Learned estimates of DFT results:

ML-r²SCAN predicts that monoclinic Hf$_{2}$Ga$_{3}$Ag$_{4}$Pt$_{3}$ [P2/c, No. 13] has a CIELAB lightness L* of 78.9.